Properties predicted by machine learning for known or invented materials

compound; symmetry; system; method; remark; result
TiNaS₄; Cmc2₁, no. 36; -; ML-r2SCAN+rVV10; -; predicted energy gap 0.77 eV
CuPt2TiO7; P-1; -; ML-HSE06 hybrid DFT; -; predicted energy gap 2.48 eV
amorphous Si₀.₅₃Ti₀.₃₉Hf₀.₀₈O₁.₄₅N₀.₃₆; -; -; ML-r2SCAN meta-GGA; a learned potential made the glass; ε(0) 11.4
Ni2AlSe3; Fdd2; -; ML-r2SCAN meta-GGA; -; Drude plasma energy ħΩ_p 1.09 eV
Ru; Fm-3m; dilute Ta solute; ML-r2SCAN meta-GGA; -; enthalpy of solution from the pure element -1.06 eV
Ni; Fm-3m; dilute Fe solute; ML-r2SCAN meta-GGA; -; enthalpy of solution from the pure element -0.20 eV
monolayer MoTe2 on IrTe2; -; -; ML-r2SCAN+rVV10 with HSE06 band edges; this method failed a lab check; ΦBn 0.87 eV
YSr₄AsTe₄; Immm, no. 71; -; ML-r2SCAN+rVV10; -; heat of formation -1.93 eV/atom